Estimates from a network trained on simulations for known or invented materials (not calculations)

According to ML-r2SCAN+rVV10 with HSE06 band edges, Pnma NiSi (111) on a Pm-3m BaSnO<sub>3</sub> (100) substrate (remark: this method failed a lab check) has an electron injection barrier of -0.36 eV.
According to ML-r2SCAN+rVV10 with HSE06 band edges, P6/mmm VB<sub>2</sub> (10-11) on a Pbca PdS<sub>2</sub> (001) substrate (remark: this method failed a lab check) has an electron injection barrier of 0.32 eV.
According to ML-r2SCAN+rVV10 with HSE06 band edges, P6<sub>3</sub>/mmc Ta<sub>2</sub>GaC (0001) on a Pna2<sub>1</sub> ZnSiN<sub>2</sub> (100) substrate (remark: this method failed a lab check) has an electron injection barrier of 1.93 eV.
According to ML-r2SCAN+rVV10 with HSE06 band edges, I4<sub>1</sub>md TaAs (001) on a C2/c MgGeO<sub>3</sub> (110) substrate (remark: this method failed a lab check) has an electron injection barrier of 0.46 eV.
At the ML-r2SCAN+rVV10 with HSE06 band edges level, Fm-3m GdSb (100) on a P6<sub>3</sub>mc AlN (10-10) substrate (remark: this method failed a lab check; 4f levels left out) shows an electron injection barrier of 2.63 eV.
At the ML-r2SCAN+rVV10 with HSE06 band edges level, Fm-3m HfC (100) on a Fm-3m CdF<sub>2</sub> (111) substrate, coincidence cell 3 (remark: this method failed a lab check) shows an electron injection barrier of 0.24 eV.
According to ML-r2SCAN+rVV10 with HSE06 band edges, P6<sub>3</sub>/mmc Zr<sub>2</sub>InN (0001) on a F-43m ZnS (110) substrate (remark: this method failed a lab check) has an electron injection barrier of 0.70 eV.
According to ML-r2SCAN+rVV10 with HSE06 band edges, P-3m1 Ag<sub>2</sub>F (01-11) on a R-3m Bi<sub>2</sub>Te<sub>2</sub>Se (0001) substrate (remark: this method failed a lab check) has an electron injection barrier of -0.85 eV.
At the ML-r2SCAN+rVV10 with HSE06 band edges level, Cmcm Fe<sub>3</sub>Al<sub>2</sub>Si<sub>4</sub> (010) on a P6<sub>3</sub>/mmc CaIn<sub>2</sub>P<sub>2</sub> (10-10) substrate, coincidence cell 2 (remark: this method failed a lab check) shows an electron injection barrier of 1.38 eV.
At the ML-r2SCAN+rVV10 with HSE06 band edges level, Pm-3n V<sub>3</sub>Sb (110) on a F-43m BN (110) substrate, coincidence cell 2 (remark: this method failed a lab check) shows an electron injection barrier of 3.09 eV.
At the ML-r2SCAN+rVV10 with HSE06 band edges level, Pm-3m SrTl (111) on a Fd-3m ZnAl<sub>2</sub>S<sub>4</sub> (110) substrate (remark: this method failed a lab check) shows an electron injection barrier of 0.64 eV.
According to ML-r2SCAN+rVV10 with HSE06 band edges, Fm-3m Ag (110) on a P2<sub>1</sub>/m TaS<sub>3</sub> (001) substrate (remark: this method failed a lab check) has an electron injection barrier of 0.18 eV.